MnAs2O4 (P21/c), at 300 K by ML-r2SCAN meta-GGA -> phonon thermal diffusivity D_ph 0.95 mm²/s
YLaMgNbO₆ (Pc, #7), at 300 K by ML-r2SCAN meta-GGA -> phonon thermal diffusivity D_ph 1.44 mm²/s
MgGe₂B₁₂ (Pnma, #62), at 300 K by ML-r2SCAN meta-GGA -> phonon thermal diffusivity D_ph 9.8 mm²/s
magnesium actinium gallium oxide (MgAcGaO₄) (Imma, #74), at 300 K by ML-r2SCAN meta-GGA -> phonon thermal diffusivity D_ph 1.90 mm²/s
Rb3BS3 (P21/c), at 300 K by ML-r²SCAN+rVV10 -> phonon thermal diffusivity D_ph 0.364 mm²/s
magnesium zirconium trioxide (MgZrO₃) (Pnma, #62), at 300 K by ML-r2SCAN meta-GGA -> phonon thermal diffusivity D_ph 1.54 mm²/s
BaCdS2 (Pnma), at 300 K by ML-r²SCAN+rVV10 -> phonon thermal diffusivity D_ph 0.75 mm²/s
SbAsTe₃ (Pnma, #62), at 300 K by ML-r²SCAN+rVV10 -> phonon thermal diffusivity D_ph 0.69 mm²/s
W18ReS35 (P3m1), at 300 K by ML-r²SCAN+rVV10 -> phonon thermal diffusivity D_ph 30.3 mm²/s
cesium actinium selenide (CsAcSe₂) (R3̄m, #166), at 300 K by ML-r²SCAN+rVV10 -> phonon thermal diffusivity D_ph 2.41 mm²/s
Sr3In2As4 (C2/c), at 300 K by ML-r²SCAN+rVV10 -> phonon thermal diffusivity D_ph 0.82 mm²/s
Li3Y3HfS8 (R-3m), at 300 K by ML-r2SCAN meta-GGA -> phonon thermal diffusivity D_ph 1.17 mm²/s
Al₄Ga₆Ge₅Te₃S₂ (P1̄, #2), at 300 K by ML-r²SCAN+rVV10 -> phonon thermal diffusivity D_ph 6.2 mm²/s
rubidium manganese chloride (Rb₄MnCl₆) (R3̄c, #167), at 300 K by ML-r²SCAN+U+rVV10 -> phonon thermal diffusivity D_ph 0.46 mm²/s
MgGa2SiO6 (C2/c), at 300 K by ML-r2SCAN meta-GGA -> phonon thermal diffusivity D_ph 2.32 mm²/s
BaCaPuCrB₂O₉ (P1, #1), at 300 K by ML-r2SCAN meta-GGA -> phonon thermal diffusivity D_ph 1.03 mm²/s
Sb₄O₃(BO₃)₂ (P2₁/c, #14), at 300 K by ML-r2SCAN meta-GGA -> phonon thermal diffusivity D_ph 0.53 mm²/s
calcium tungsten oxide (Ca₂WO₅) (C2, #5), at 300 K by ML-r2SCAN meta-GGA -> phonon thermal diffusivity D_ph 2.43 mm²/s
Ba4MnZn2CoO8 (I41md), at 300 K by ML-r²SCAN+U -> phonon thermal diffusivity D_ph 1.17 mm²/s
silver titanium oxide (Ag₄TiO₄) (P4₂/n, #86), at 300 K by ML-r2SCAN meta-GGA -> phonon thermal diffusivity D_ph 0.53 mm²/s
lanthanum chromium oxide (LaCrO₃) (Pnma, #62), at 300 K by ML-r2SCAN meta-GGA -> phonon thermal diffusivity D_ph 2.36 mm²/s
Ca₅TeS₄ (C2/m, #12), at 300 K by ML-r2SCAN meta-GGA -> phonon thermal diffusivity D_ph 3.61 mm²/s
Sr2BeS3 (Pnma), at 300 K by ML-r²SCAN+rVV10 -> phonon thermal diffusivity D_ph 1.63 mm²/s
Cu2BiAlSe4 (I-4), at 300 K by ML-r2SCAN meta-GGA -> phonon thermal diffusivity D_ph 0.62 mm²/s
AmTiO₃Cl (C2/m, #12), at 300 K by ML-r2SCAN meta-GGA -> phonon thermal diffusivity D_ph 1.55 mm²/s
Sr₂Cl₃Br (C2/m, #12), at 300 K by ML-r²SCAN+rVV10 -> phonon thermal diffusivity D_ph 1.36 mm²/s
beryllium gallium tantalum oxide (Be₂GaTaO₆) (R3, #146), at 300 K by ML-r2SCAN meta-GGA -> phonon thermal diffusivity D_ph 2.84 mm²/s
BiPO₃ (P2₁/c, #14), at 300 K by ML-r²SCAN+rVV10 -> phonon thermal diffusivity D_ph 0.81 mm²/s
cesium copper fluoride (CsCuF₃) (I4/mcm, #140), at 300 K by ML-r2SCAN meta-GGA -> phonon thermal diffusivity D_ph 0.82 mm²/s
sodium magnesium scandium selenide (NaMg₈ScSe₁₀) (P4₃2₁2, #96), at 300 K by ML-r²SCAN+rVV10 -> phonon thermal diffusivity D_ph 2.59 mm²/s
barium gallium tantalum oxide (Ba₂GaTaO₆) (I4/m, #87), at 300 K by ML-r2SCAN meta-GGA -> phonon thermal diffusivity D_ph 2.41 mm²/s
manganese hafnium vanadium oxide (Mn₂HfV₂O₆) (Pnma, #62), at 300 K by ML-r²SCAN+U -> phonon thermal diffusivity D_ph 2.21 mm²/s